Predictions of a model fitted to DFT for possibly hypothetical materials (not calculations):

When Ba12SrAu6 [Im-3, no. 204] is calculated with ML-DFT (r2SCAN), the plasma energy ħω_p is 1.49 eV. We ran ML-r2SCAN, quasi-harmonic to first order on Mg4Ta2O9 [P-3c1, no. 165] and found that its direction-averaged linear expansion coefficient α_L(300 K) computed with the r2SCAN functional is 8.2 10⁻⁶/K. When Ba2AuSi4B3 [P-4m2, no. 115] is calculated with ML-DFT (r2SCAN), the estimated electronic band gap is 0.00 eV. We ran ML-hybrid DFT (HSE06) on a (001) slab of BaSr3Mn2H12 [P2_12_12_1, no. 19] (from the bulk band edges) and found that its ionization potential (IP) is 3.77 eV.